Estimates, from a fitted model

Columns: ML-estimated Youngs modulus [gigapascals]; ML-estimated melting point [K]
ZrTa2 is 91 2382
Ti2P8O9N is 75 1038
KAg1.96Rh0.04 is 35.4 788
Y3Fe (space group Pnma, No. 62) is 61 1188
Ag2S0.98Se0.02 is 29.7 1055
La2BaY2O7 (space group I4/mmm) is 153 2410
ZrNi2CdSb2 is 118 1332
CrGa2C2 (space group P4/mbm, No. 127) is 235 1556